crystal	space group	functional	bulk resistivity at room temperature [micro-ohm cm]
Ni2Gd2Si	No. 71	ML-DFT-r2SCAN	47
Ni2Ti	No. 139	ML-DFT-r2SCAN	19.3
Ti9Fe20Si2As6P12	P63mc	ML-DFT-r2SCAN	153
Rh3Fe7	Cm	ML-DFT-r2SCAN	15.4